Estimates from a network trained on simulations for real and hypothetical materials (not simulated directly):

With ML-r2SCAN+rVV10, we obtain for C22H38O6 (space group P1) a hole effective mass mp* of 13.4 m_e. Calculations on the (20-1) Zn2Si2AsP3 surface (space group C2, no. 5) with ML-r²SCAN yield a specific surface energy of 1.00 J m-2. Calculations on Th2ReOs7B8 (space group P1, no. 1) with ML-r²SCAN yield a plasma energy of 1.98 eV. With an ML model of a dielectric-dependent hybrid with spin–orbit coupling, we obtain for the β-Al1.25Ga0.75O3/β-Al0.75Ga1.25O3 interface, pseudomorphic on β-Al0.25Ga1.75O3(−201) (remark: this method failed a lab check) a valence band lineup (first layer measured from the second layer) of -0.16 eV.